Task: estimate the ML-r²SCAN+rVV10 result for the HgF₂(111)/Li₃P(10-11) interface (remark: this method failed a lab check).
Answer: work of separation W_sep 2.22 J/m²

Task: estimate the ML-r²SCAN+rVV10 result for the V₂AlC(0001)/BP(110) interface (remark: this method failed a lab check).
Answer: work of separation W_sep 4.19 J/m²

Q: What does ML-r²SCAN+rVV10 give for the HfGeO₄(112)/SrTiO₃(110) interface (remark: this method failed a lab check)?
A: The work of separation W_sep is 2.23 J/m².

Task: estimate the ML-r²SCAN+rVV10 result for the V₂AlC(10-10)/AlInN₂(010) [wurtzite (10-10)] interface (remark: this method failed a lab check).
Answer: work of separation W_sep 2.02 J/m²

Task: estimate the ML-r²SCAN+rVV10 result for the Ti₃Al(0001)/rhombohedral CuAlO₂(01-12) interface (remark: this method failed a lab check).
Answer: work of separation W_sep 2.38 J/m²

Task: estimate the ML-r²SCAN+rVV10 result for the TiW(100) [bcc (100)]/Bi₂O₂Se(103) interface (remark: this method failed a lab check).
Answer: work of separation W_sep 2.99 J/m²

Task: estimate the ML-r²SCAN+rVV10 result for the BaF₂(110)/Al(111) interface (remark: this method failed a lab check).
Answer: work of separation W_sep 0.63 J/m²

Q: What does ML-r²SCAN+rVV10 give for the NbRu(101)/LaTe(100) interface (remark: this method failed a lab check)?
A: The work of separation W_sep is 2.13 J/m².

Task: estimate the ML-r²SCAN+rVV10 result for the CaPdF₆(01-12)/Ca₂PI(0001) interface (remark: this method failed a lab check).
Answer: work of separation W_sep 0.74 J/m²

Q: What does ML-r²SCAN+rVV10 give for the TaTe₄(100)/HfC(100) interface (remark: this method failed a lab check)?
A: The work of separation W_sep is 0.61 J/m².

Q: What does ML-r²SCAN+rVV10 give for the Y₅Si₃(0001)/TiB₂(10-11) interface (remark: this method failed a lab check)?
A: The work of separation W_sep is 2.70 J/m².

Task: estimate the ML-r²SCAN+rVV10 result for the InGaP₂(001) [zincblende (100)]/Cu₃Au(100) interface (remark: this method failed a lab check).
Answer: work of separation W_sep 2.29 J/m²

Task: estimate the ML-r²SCAN+rVV10 result for the KF(100)/AgAlSe₂(110) interface (remark: this method failed a lab check).
Answer: work of separation W_sep 0.35 J/m²

Task: estimate the ML-r²SCAN+rVV10 result for the TmIn₃(100)/CuInSe₂(110) interface, lattice match 2 (remark: this method failed a lab check).
Answer: work of separation W_sep 1.24 J/m²

Task: estimate the ML-r²SCAN+rVV10 result for F-43m CuI(100) on R-3m KYS2(10-11) (remark: this method failed a lab check).
Answer: work of separation W_sep 0.62 J/m²

Task: estimate the ML-r²SCAN+rVV10 result for P213 OsSi(100) on P63/mmc RhTe(10-10) (remark: this method failed a lab check).
Answer: work of separation W_sep 2.02 J/m²

Task: estimate the ML-r²SCAN+rVV10 result for the CrO₂(100)/K₃AuO(110) interface (remark: this method failed a lab check).
Answer: work of separation W_sep 1.06 J/m²

Task: estimate the ML-r²SCAN+rVV10 result for the Cu(100)/MoP(0001) interface (remark: this method failed a lab check).
Answer: work of separation W_sep 4.03 J/m²

Task: estimate the ML-r²SCAN+rVV10 result for P-3m1 HfSe2(0001) on C2/m Ni3Sn4(20-1), fit 2 (remark: this method failed a lab check).
Answer: work of separation W_sep 0.61 J/m²

Q: What does ML-r²SCAN+rVV10 give for the DyH₂(111)/InSe(0001) [P-6m2] interface (remark: this method failed a lab check)?
A: The work of separation W_sep is 0.86 J/m².

Task: estimate the ML-r²SCAN+rVV10 result for the Zn₃Mo₂O₉(10-2)/rhombohedral Ga₂O₃(01-12) interface, lattice match 2 (remark: this method failed a lab check).
Answer: work of separation W_sep 1.09 J/m²

Task: estimate the ML-r²SCAN+rVV10 result for Pbcn Mo2C(010) on P42/mnm TaO2(110), fit 4 (remark: this method failed a lab check).
Answer: work of separation W_sep 2.73 J/m²

Task: estimate the ML-r²SCAN+rVV10 result for the cubic CsPbBr₃(100)/YH₂(111) interface (remark: this method failed a lab check).
Answer: work of separation W_sep 0.92 J/m²

Q: What does ML-r²SCAN+rVV10 give for the RbLaO₂(0001)/CaMg₂Sb₂(10-11) interface (remark: this method failed a lab check)?
A: The work of separation W_sep is 0.15 J/m².